{"compound": "LaZnSe2F", "space_group": "#129", "method": "ML-r²SCAN+rVV10", "me* [m₀]": 0.36}
{"compound": "ordered Ba1.5Ca0.5TiSe4", "space_group": "#164", "method": "ML-r²SCAN", "me* [m₀]": 1.81}